About these data: all values are estimated by a machine-learned model of the named method and are neither calculated nor measured. Some random noise has been added.

ML-HSE06 | an extra Ni atom between lattice sites paired with the Cu_i defect at nearest-neighbour distance in Si | neutral-pair binding energy (positive when the pair is more stable than its separate neutral parts) | about 0.9 eV
Modelling In substituting for Si and Hf occupying one Si site side by side in Si (Fd-3m) with ML-HSE06, one finds that the pair dissociation energy (energy needed to split the neutral pair into isolated neutral defects) is 0.93 eV.
What does ML-HSE06 give for the binding energy (cost of moving the two defects far apart, all species neutral) of a substitutional Si atom in the first coordination shell of substitutional vanadium in germanium? about 0.1 eV.
For a system consisting of SiGe (F-43m) with Se occupying one Ge site sitting right next to H occupying one Ge site, the ML-HSE06 pair binding strength (energy by which the neutral pair lies below its separate neutral constituents) is 2.7 eV.
The ML-HSE06 result for the capture energy (drop in energy on adding one neutral interstitial to the neutral cluster) of Ge (Fd-3m) containing one Ta atom in an interstitial position attached to a dopant-vacancy complex of composition Al2V is 2.5 eV.
Result for the nearest-neighbour pair of substitutional Hf on the Ge site and the C interstitial in SiGe, ordered as zinc blende (the real alloy is random), ML-HSE06 level, binding energy (neutral pair relative to its separate neutral parts, positive if bound): 2.57 eV.
Note on an extra Cl atom between lattice sites bound to the CV complex in silicon (remark: all defects neutral): binding energy of the added interstitial with ML-HSE06 is 4.1 eV.
In the ML-HSE06 description of the nearest-neighbour pair of the N-on-Ge substitution and the Ta_Ge substitutional defect in SiGe, ordered as zinc blende (the real alloy is random), the complex binding energy (sum of the two neutral formation energies minus that of the neutral pair) is 1.00 eV.
The short answer is that the ML-HSE06 capture energy (drop in energy on adding one neutral interstitial to the neutral cluster) for the defect in silicon made by adding an interstitial B atom to the Ga3V cluster is 4.8 eV.
The value we adopt for the ML-HSE06 pairing energy (isolated neutral defects minus neutral pair, positive if bound) of the nearest-neighbour pair of Ti substituting for Ge and an interstitial O atom in germanium is about 1.8 eV.
Within ML-HSE06, the total binding energy for the S3BiV complex in Si (remark: all defects neutral) comes to about 10.13 eV.
With exchange and correlation described by ML-HSE06, the neutral complex binding energy for Se at a site normally held by Si in the first coordination shell of Au on the Ge sublattice in SiGe, ordered as zinc blende (the real alloy is random) is about 1.6 eV.
The ML-HSE06 data give the cluster binding energy (isolated neutral vacancy and dopants minus the neutral cluster) for a vacancy whose nearest neighbours include two S and two Al in Ge (Fd-3m) as 5.2 eV.
For an interstitial vanadium atom added to a vacancy decorated with two Ga on adjacent substitutional sites in Si, ML-HSE06 gives the interstitial binding energy (relative to the existing neutral cluster and a distant neutral interstitial, positive if bound) as about 2.4 eV.
Result for the defect in germanium made by adding an extra Mo atom between lattice sites to the SiV cluster, ML-HSE06 level, interstitial trapping energy (energy before capture minus energy after, neutral charge states throughout): 3.7 eV.
Modelling germanium containing an interstitial Li atom attached to a dopant-vacancy complex of composition Ga4V with ML-HSE06, one finds that the trapping energy (energy released when the neutral cluster binds one more neutral interstitial) is 0.9 eV.
